# Estimates from a network trained on simulations for known or invented materials (not calculations)

ML-r2SCAN+rVV10 with HSE06 band edges run on Co(0001)/AlPO4(10−12) (berlinite type) stack finished: Schottky barrier to the conduction band = 2.9 eV
ML-r2SCAN+rVV10 with HSE06 band edges run on K(110)/SrMoO4(112) (scheelite type) stack finished: Schottky barrier to the conduction band = 0.3 eV
ML-r2SCAN+rVV10 with HSE06 band edges run on Al(111)/C(110) (diamond structure) stack finished: Schottky barrier to the conduction band = 4.2 eV
ML-r2SCAN+rVV10 with HSE06 band edges run on Cu(111)/ZrO2(101) (tetragonal zirconia structure) stack finished: Schottky barrier to the conduction band = 1.7 eV